{"formula": "amorphous Zr52Ti48 oxide", "xc": "ML-r²SCAN", "remark": "a learned potential made the glass", "static dielectric constant": 26.6}